Machine-learning estimates, not calculations

ML-HSE06 gives an extra, interstitial C atom beside a F_O substitution in α-Al2O3 (remark: shallow levels aren't counted) a transition level above valence band (-1/-3) of 7.44 eV. ML-estimated HSE06 predicts that S substituting for O and a single Si atom replacing O side by side in β-Ga2O3 (remark: shallow levels aren't counted) has a ε(+4/+2) referenced to the valence band edge of 1.9 eV. ML-predicted HSE06 gives the 1NN complex of Mn substituting for Hf with K at an interstitial site in monoclinic HfO2 (space group P21/c) (remark: shallow levels aren't counted) a transition level above valence band (+2/+1) of 0.79 eV. surrogate HSE06 gives Nb on Zr's site next to S on O's site in monoclinic ZrO2 (space group P21/c) (remark: shallow levels aren't counted) a position of the +7/+5 level above the VBM of 0.82 eV. estimated HSE06 predicts that the B_Si-Ni_i pair in 4H-SiC (remark: shallow levels aren't counted) has a transition level above valence band (0/-1) of 1.89 eV. ML-HSE06 predicts that a Ga atom at an interstitial site paired with an extra, interstitial Li atom in wurtzite GaN (space group P63mc) (remark: shallow levels aren't counted) has a ε(+4/+2) referenced to the valence band edge of 1.54 eV.